{"formula": "Nb₂O₅(111) covered by CoAl(110)", "xc": "ML-r2SCAN+rVV10 with HSE06 band edges", "n-type barrier height [eV]": 0.44}
{"formula": "TiAl(101) on LaScO3(100) (orthorhombic perovskite structure)", "xc": "ML-r2SCAN+rVV10 with HSE06 band edges", "n-type barrier height [eV]": 1.50}
{"formula": "quartz-structured GeO₂(0001) covered by Sn(100)", "xc": "ML-r2SCAN+rVV10 with HSE06 band edges", "n-type barrier height [eV]": 0.28}
{"formula": "Al₂SiO₅(101) covered by AgMg(110)", "xc": "ML-r2SCAN+rVV10 with HSE06 band edges", "n-type barrier height [eV]": 2.17}
{"formula": "La₂O₃(0001) covered by Au(001)", "xc": "ML-r2SCAN+rVV10 with HSE06 band edges", "n-type barrier height [eV]": 3.03}
{"formula": "YAlO₃(001) covered by Bi(0001)", "xc": "ML-r2SCAN+rVV10 with HSE06 band edges", "n-type barrier height [eV]": 3.82}
{"formula": "Nb₂O₅(100) covered by CuZn(110)", "xc": "ML-r2SCAN+rVV10 with HSE06 band edges", "n-type barrier height [eV]": 0.33}
{"formula": "SrF₂(111) covered by Os(0001)", "xc": "ML-r2SCAN+rVV10 with HSE06 band edges", "n-type barrier height [eV]": 3.80}
{"formula": "TiN(001) on SrO(001) (rock salt structure)", "xc": "ML-r2SCAN+rVV10 with HSE06 band edges", "n-type barrier height [eV]": 1.39}
{"formula": "LaAlO₃(101̄0) covered by Ta(110)", "xc": "ML-r2SCAN+rVV10 with HSE06 band edges", "n-type barrier height [eV]": 1.38}
{"formula": "Mg₂SiO₄(100) covered by Hf(0001)", "xc": "ML-r2SCAN+rVV10 with HSE06 band edges", "n-type barrier height [eV]": 2.26}
{"formula": "Li₂SiO₃(100) covered by Re(0001)", "xc": "ML-r2SCAN+rVV10 with HSE06 band edges", "n-type barrier height [eV]": 3.11}